Surrogate-model predictions

3C-SiC, diffusion of the H_C-Vac_C complex, 1+ charge state by ML-predicted DFT-r2SCAN -> migration barrier 3.08 eV
GaN, chlorine–lithium complex (Cl_N–Li_i) by ML-predicted DFT-HSE06 -> binding energy E_b (> 0 is attractive) for Fermi energy at the conduction band edge 0.22 eV
h-BN (P63/mmc), Ga on B's site next to interstitial Cu by ML-DFT-HSE06 -> binding energy E_b (> 0 is attractive) for Fermi energy at the conduction band edge 1.47 eV
tetragonal TiSrO3, fluorine diffusing interstitially, 1+ charge state by ML-estimated DFT-HSE06 -> migration barrier 2.27 eV